Mg(AsH2)2 [P4_2/nnm] by ML-HSE06 hybrid DFT => estimated E_gap 2.90 eV
SrIrO3 [P6_3mc] by ML-HSE06 hybrid DFT => estimated E_gap 0.11 eV
BeSi4O9 [Ccc2] by ML-HSE06 hybrid DFT => estimated E_gap 7.47 eV
Y5Ir4Au [P4/mmm] by ML-HSE06 hybrid DFT => estimated E_gap 0.00 eV
Na2Pb3ZrS6 [C2/m] by ML-HSE06 hybrid DFT => estimated E_gap 1.92 eV
Mg12SeS3O8 [P2_1] by ML-HSE06 hybrid DFT => estimated E_gap 4.06 eV
InTi3N3 [P4/nmm] by ML-HSE06 hybrid DFT => estimated E_gap 0.00 eV
RbNaLiAgTe2 [P3m1] by ML-HSE06+D3 => estimated E_gap 1.68 eV
CsNa2LiCl4 [Cmcm] by ML-GW (G0W0 from r2SCAN) => estimated E_gap 8.44 eV
LaAlTeO6 [P-31c] by ML-HSE06 hybrid DFT => estimated E_gap 5.63 eV
Sr3SnS4 [Cmmm] by ML-HSE06 hybrid DFT => estimated E_gap 2.69 eV
NaYZrS4 [P2/m] by ML-HSE06 hybrid DFT => estimated E_gap 2.11 eV
Gd4Au2O9 [Pbcn] by ML-HSE06 hybrid DFT => estimated E_gap 3.64 eV
Nd12Mg5Fe4Co9O42 [P312] by ML-HSE06 hybrid DFT (remark: 4f levels left out) => estimated E_gap 2.88 eV
Ra3IrO6 [C2/m] by ML-HSE06 hybrid DFT => estimated E_gap 1.92 eV
Ca16TiSn15O48 [P-1] by ML-HSE06 hybrid DFT => estimated E_gap 4.42 eV
lead indium tantalate [Fm-3m] by ML-GW (G0W0 from r2SCAN) => estimated E_gap 4.09 eV
Si39CoC39As [P1] by ML-DD-r2SCANH with spin-orbit coupling => estimated E_gap 1.69 eV
Sr2Pb2ZnO7 [P-42_1m] by ML-HSE06 hybrid DFT => estimated E_gap 2.01 eV
HI3O8 [P2_1/c] by ML-G0W0 with spin-orbit coupling => estimated E_gap 4.70 eV
KZn2N2O2F7 [C2/m] by ML-HSE06+D3 => estimated E_gap 4.05 eV
SrHg3S4 [R-3m] by ML-HSE06 hybrid DFT => estimated E_gap 1.48 eV
Ag3NbO4 [Pmn2_1] by ML-DD-RSH-CAM with spin-orbit coupling => estimated E_gap 3.16 eV
KSrInTaN4 [P4/nmm] by ML-HSE06 hybrid DFT => estimated E_gap 0.00 eV
Cr5PtS8 [F-43m] by ML-HSE06 hybrid DFT => estimated E_gap 0.00 eV
Ba4Sr12LaAsS16 [I4/m] by ML-HSE06 hybrid DFT => estimated E_gap 1.99 eV
Ca7BeCd16Sb16 [P3m1] by ML-HSEsol => estimated E_gap 0.56 eV
DyCo2ScO6 [P31m] by ML-HSE06 hybrid DFT (remark: 4f levels left out) => estimated E_gap 3.56 eV
Cs2ScTa6O3Br15 [P-31c] by ML-HSE06 hybrid DFT => estimated E_gap 1.86 eV
InSc31Ge16Te16 [P2] by ML-HSEsol => estimated E_gap 0.00 eV
In2SiI8 [C2/m] by ML-HSE06 hybrid DFT => estimated E_gap 1.96 eV
RbK2TlI4 [P2/m] by ML-HSE06 hybrid DFT => estimated E_gap 4.26 eV